Rough figures, taken from calculations and perturbed at random.

In the case of the KTa0.5Sb0.5O3–Sr0.5Pb0.5Sn0.5Ge0.5O3 heterointerface, strained to SrTiO3 (001) (remark: this method failed a lab check: barrier for electrons), the electron barrier from the first layer into the second from approximate dielectric-dependent hybrid + spin-orbit coupling is about -1.88 eV.
Using approximate HSE06 + spin-orbit coupling, we find that the shift of the electron barrier for the arsenic dopant replacing silicon at film site 5, next to 7 Ti and 1 Si atoms, in sample 4 of an amorphous Ti0.50Si0.50 contact to silicon is -0.06 eV.
Q: What is the approximate r2SCAN segregation energy (from the interior of Si0.5Ge0.5) for Al in place of Ge or Si at the interface of Si0.5Ge0.5 on Si(111) (0.65×10¹⁴ per cm²) (remark: the alloy is an ordered stand-in)? A: about 0.10 eV.
Approximate HSE06 + spin-orbit coupling puts the hole barrier from the first layer into the second for the InAs–InAsP (P fraction 0.4375) heterointerface, strained to InAs (001) at -0.02 eV.
The segregation energy from the bulk that approximate r2SCAN (VASP, relaxed, k points: 4) assigns to the arsenic dopant replacing silicon at site 1 of atomic plane 5 (coordinated by 4 Si) at the interface between silicon and amorphous Ti0.50Si0.50, sample 3 is about -0.32 eV.
Modelling the complex formed by S-site C and W-site Re (C_S–Re_W) in 2H-WS2 (remark: the donor level of Re_W is probably too deep) with approximate HSE06, one finds that the binding energy (positive if they attract) (between neutral defects) is 1.10 eV.
For the complex formed by As-site Si and Ga-site Sn (Si_As–Sn_Ga) in zinc-blende GaAs (F-43m, #216), the lowest energy found relative to the nearest pair (charge 0, 4.7 Å apart) at the approximate r2SCAN level of theory is 0.31 eV.
Question: For crystalline Ir3Be in contact with Al2O3 (remark: a learned potential made the glass; doubtful), what is the hole barrier in approximate r2SCAN with HSE06 band edges? Answer: 3.46 eV.
What does approximate r2SCAN with HSE06 band edges give for the electron barrier of Ge(110) contacted by HfAl3 (remark: this method failed its lab check)? 1.0 eV.
The approximate r2SCAN value of the upper bound on the migration barrier (in all three dimensions) for migration of the Ta_Zr–Va_Zr pair in monoclinic ZrO2 (triply negative) is 3.83 eV.
In the approximate r2SCAN description of the complex formed by Hf-site Ba and O-site C (Ba_Hf–C_O) in monoclinic HfO2 (P21/c, #14) (remark: the host may rearrange around Ba_Hf–C_O(+6); Ba_Hf–C_O(+6) may not be converged), the metastable transition level above valence band (+6/+5) is about -0.24 eV.
Turning to AlRu in contact with ZrO2 (remark: a learned potential made the glass), the approximate r2SCAN unrelaxed work of separation amounts to 2.29 J/m².
According to approximate r2SCAN+rVV10, the work of separation for P-6m2 MoP(10-11) deposited on Pmn21 Cu2CdSiSe4(110) (remark: this method failed a lab check: work of separation) equals 1.3 J/m².
Checked the approximate r2SCAN transition level above valence band (+1/0) for the complex formed by Ga-site Al and interstitial O (Al_Ga–O_i) in beta-Ga2O3 and got 0.7 eV.
The entry for a Σ3(111) copper grain boundary with oxygen segregated to interstitial site 2 records the approximate r2SCAN segregation energy per defect as -0.35 eV.
According to approximate r2SCAN, the metastable transition level above valence band (+5/+4) for the complex formed by N-site As and Ga-site C (As_N–C_Ga) in wurtzite GaN (remark: As_N–C_Ga(+5) may not be converged; As_N–C_Ga can rearrange into a lower defect) equals -0.1 eV.
The approximate HSE06 binding energy (positive if they attract) (between neutral defects) for Cu on Ga's site next to O on As's site in zinc-blende GaAs (F-43m) is about 2.39 eV.
The approximate r2SCAN functional places the migration barrier (in all three dimensions) for S_i migration in wurtzite BeO (doubly negative) at about 3.5 eV.
